Machine-learning estimates, not calculations

According to ML-predicted HSE, Cu_i-Cl_i in sapphire (aluminum oxide) (remark: shallow levels aren't counted) has an E(+1/0) - E_VBM of 4.13 eV. According to ML-estimated HSE, I_O-C_O in polar orthorhombic hafnia (Pca21, no. 29) (remark: shallow levels aren't counted) has an E(+5/+3) - E_VBM of 2.55 eV. At the ML-estimated HSE level, N_i-F_i in hexagonal gallium(III) nitride (remark: shallow levels aren't counted) shows an E(0/-1) - E_VBM of 2.5 eV. According to ML-predicted HSE, Mn_i-Nb_Ti in anatase (titania) (remark: shallow levels aren't counted) has an E(+2/+1) - E_VBM of 3.18 eV. According to ML-HSE, Zr_i-Hf_Zr in monoclinic zirconium dioxide (P21/c, no. 14) (remark: shallow levels aren't counted) has an E(+4/+3) - E_VBM of 3.15 eV. According to ML-HSE, O_i-Mn_Al in wurtzite aluminum nitride (P63mc, no. 186) (remark: shallow levels aren't counted) has an E(-2/-3) - E_VBM of 4.11 eV. According to ML-predicted HSE, P_Si-Be_Si in alpha-quartz silicon dioxide (P3221, no. 154) (remark: shallow levels aren't counted) has an E(0/-1) - E_VBM of 2.08 eV. At the ML-predicted HSE level, H_i-Cl_i in zinc-blende indium(III) phosphide (remark: shallow levels aren't counted) shows an E(+2/0) - E_VBM of 0.4 eV.